# Properties predicted by machine learning (not first-principles results)

crystal	space group	case	theory	remark	result
rhombohedral Ta6NaS8	R-3	(10-11) face	ML-r2SCAN	-	WF 3.92 eV
In0.25Ga0.75As/Hg0.0625Zn0.9375S0.0625Se0.9375 heterojunction, coherently strained to (110)-oriented Ge	-	-	ML-HSE06 with spin–orbit coupling	this method failed a lab check	Ev(In0.25Ga0.75As) - Ev(Hg0.0625Zn0.9375S0.0625Se0.9375) 1.00 eV